Surrogate-model predictions

| Crystal | Space group | System | Functional | Remark | Result |
|---|---|---|---|---|---|
| θ-aluminum(III) oxide | No. 12 | Mg_Al–Zr_Al center | ML-HSE06 hybrid DFT | - | binding energy (positive if they attract) (Mg_Al(-1) + Zr_Al(+1) → Mg_Al–Zr_Al(0)) 0.64 eV |
| 4H-carborundum | - | Kᵢ–Nᵢ center | ML-estimated HSE06 hybrid DFT | - | binding energy (positive if they attract) (K_i(+1) + N_i(0) → K_i–N_i(+1)) 0.57 eV |
| rhombohedral lithium metatantalate | - | Teᵢ migration, doubly positive | ML-r2SCAN meta-GGA | - | migration barrier 1.53 eV |
| bixbyite yttrium sesquioxide | - | Hfᵢ migration, doubly positive | estimated r2SCAN meta-GGA | - | migration barrier 2.06 eV |
| monoclinic gallium sesquioxide | - | Mo_Ga–v_O center | ML-HSE06 hybrid DFT | - | binding energy (positive if they attract) (Mo_Ga(0) + v_O(0) → Mo_Ga–v_O(0)) 0.4 eV |
| monoclinic zirconium(IV) oxide | - | Al_Zr–I_O center | ML-HSE06 hybrid DFT | - | binding energy (positive if they attract) (between neutral defects) 5.68 eV |
| anatase TiO2 | I41/amd | Si on O's site next to Si on Ti's site | ML-HSE06 hybrid DFT | - | binding energy (positive if they attract) (Si_O(+6) + Si_Ti(0) → Si_O–Si_Ti(+6)) 1.2 eV |
| HfO2 | Pca21 | Ti on Hf's site next to interstitial Cr | ML-HSE06 hybrid DFT | shallow levels aren't counted | transition level above valence band (+3/+2) 2.06 eV |
| α-beryllium monoxide | - | Zr_Be–v_O center | ML-estimated HSE06 hybrid DFT | shallow levels aren't counted | transition level above valence band (+1/0) 6.01 eV |
| cubic Sc2O3 | Ia-3 | N on O's site next to Na on Sc's site | ML-predicted HSE06 hybrid DFT | shallow levels aren't counted | transition level below conduction band (+3/+2) 5.06 eV |
| hafnium zirconate | No. 7 | Ge_Hf–Ta_Hf center, ordered alloy | ML-predicted HSE06 hybrid DFT | shallow levels aren't counted | transition level above valence band (+2/+1) 0.48 eV |
| β-trisilicon tetranitride | No. 176 | Al_Si–Oᵢ center | ML-HSE06 hybrid DFT | shallow levels aren't counted | transition level below conduction band (0/-1) 4.83 eV |
| gallium mononitride | - | Ti_Ga–Ti_Ga center | ML-HSE06 hybrid DFT | - | binding energy (positive if they attract) (Ti_Ga(0) + Ti_Ga(+1) → Ti_Ga–Ti_Ga(+1)) 0.23 eV |
| molybdenite (moly disulfide) | No. 194 | B_Mo–Cl_S center | estimated HSE06 hybrid DFT | - | binding energy (positive if they attract) (B_Mo(-2) + Cl_S(0) → B_Mo–Cl_S(-2)) 1.61 eV |
| aluminium nitride | - | O_N–Si_N center | estimated HSE06 hybrid DFT | - | binding energy (positive if they attract) (O_N(+1) + Si_N(0) → O_N–Si_N(+1)) 0.21 eV |
| cadmium(II) telluride | - | Nb_Cd–Naᵢ center | ML-estimated HSE06 hybrid DFT | shallow levels aren't counted | transition level above valence band (+2/+1) 1.04 eV |
| zinc monoselenide | - | Y_Zn–Naᵢ center | ML-estimated HSE06 hybrid DFT | - | binding energy (positive if they attract) (between neutral defects) -0.09 eV |
| tetragonal strontium titanium trioxide | - | Znᵢ migration, triply positive | ML-estimated HSE06 hybrid DFT | - | migration barrier 1.47 eV |
| bulk 2H-tungsten(IV) sulfide | - | Fᵢ migration, singly positive | ML-predicted HSE06 hybrid DFT | - | migration barrier 1.71 eV |
| cubic diamond (carbon) | - | N_C–Pt_C center | ML-HSE06 hybrid DFT | - | binding energy (positive if they attract) (N_C(+1) + Pt_C(0) → N_C–Pt_C(+1)) 2.18 eV |
| magnesium monoxide | - | vacancy-assisted diffusion of substitutional tin on magnesium sites, doubly negative | ML-r2SCAN meta-GGA | - | migration barrier 2.42 eV |
| bixbyite diindium trioxide | - | Ti_In–W_In center | surrogate HSE06 hybrid DFT | shallow levels aren't counted | transition level above valence band (+4/+3) 2.37 eV |
| rutile tin(IV) oxide | - | vacancy-assisted diffusion of substitutional beryllium on tin sites, net charge -6 | surrogate r2SCAN meta-GGA | - | migration barrier 1.76 eV |
| 2H-tungsten(IV) selenide | No. 194 | Ag_W–Ga_Se center | ML-predicted HSE06 hybrid DFT | shallow levels aren't counted | transition level below conduction band (+1/0) 1.38 eV |